Machine-learning estimates, not calculations

c-BN, pair made of a magnesium-for-boron substitution and a lithium interstitial (Mg_B–Li_i)
functional: ML-HSE06
binding energy of the complex for neutral pair from neutral constituents (positive means attraction): 6.55 eV

monoclinic ordered Hf0.5Zr0.5O2 (space group Pc), pair made of a rhenium-for-zirconium substitution and a silicon-for-hafnium substitution (Re_Zr–Si_Hf), an ordered alloy
functional: ML-predicted HSE06
binding energy of the complex for (Re_Zr–Si_Hf)³⁻ formed from Re_Zr²⁻ + Si_Hf⁻ (positive means attraction): 0.18 eV

alpha-quartz SiO2 (space group P3221), Ge on Si's site next to interstitial Li
functional: ML-HSE06
binding energy of the complex for (Ge_Si–Li_i)⁻ formed from Ge_Si⁰ + Li_i⁻ (positive means attraction): 2.65 eV

zinc-blende GaP, pair made of a calcium-for-gallium substitution and a scandium-for-gallium substitution (Ca_Ga–Sc_Ga)
functional: ML-estimated HSE06
binding energy of the complex for EF at the VBM (positive means attraction): -0.02 eV

cubic AsB (space group F-43m), pair made of a gallium-for-boron substitution and a nitrogen-for-arsenic substitution (Ga_B–N_As)
functional: ML-estimated HSE06
binding energy of the complex for neutral pair from neutral constituents (positive means attraction): 0.77 eV

zinc-blende AsGa, pair made of a lithium-for-gallium substitution and a zinc-for-gallium substitution (Li_Ga–Zn_Ga)
functional: ML-HSE06
binding energy of the complex for neutral pair from neutral constituents (positive means attraction): 0.22 eV

MgO (space group Fm-3m), Al on Mg's site next to interstitial Co
functional: surrogate HSE06
binding energy of the complex for EF at the VBM (positive means attraction): -1.04 eV

wurtzite OZn (space group P6_3mc), pair made of an iron-for-zinc substitution and a sodium-for-zinc substitution (Fe_Zn–Na_Zn)
functional: estimated HSE06
binding energy of the complex for neutral pair from neutral constituents (positive means attraction): 2.42 eV

monoclinic HfO2 (space group P21/c), In on Hf's site next to interstitial N
functional: surrogate HSE06
binding energy of the complex for Fermi level at the host's own trapped hole's level (positive means attraction): 0.65 eV

zinc-blende Si0.5Ge0.5, pair made of germanium on the silicon site and an oxygen-for-germanium substitution (Ge_Si–O_Ge), an ordered alloy
functional: surrogate HSE06
binding energy of the complex for (Ge_Si–O_Ge)⁰ formed from Ge_Si⁰ + O_Ge⁰ (positive means attraction): 1.06 eV

cubic CaF2 (space group Fm-3m), pair made of a phosphorus-for-calcium substitution and a scandium-for-calcium substitution (P_Ca–Sc_Ca)
functional: ML-HSE06
binding energy of the complex for EF at the CBM (positive means attraction): 0.85 eV

C (space group Fd-3m), N on C's site next to interstitial Na
functional: ML-predicted HSE06
binding energy of the complex for (N_C–Na_i)²⁺ formed from N_C⁺ + Na_i⁺ (positive means attraction): -1.13 eV